Surrogate-model predictions (not first-principles results)

[ML-r2SCAN+rVV10 with HSE06 band edges] tetragonal K₂PdCl₄(111) on an orthorhombic SiS₂(100) substrate: valence band offset of K₂PdCl₄ with respect to SiS₂ = -0.18 eV
[ML-r2SCAN+rVV10] PbNa2Te4 (Pnma), neutral Te vacancy, Te-rich: E_form = 0.63 eV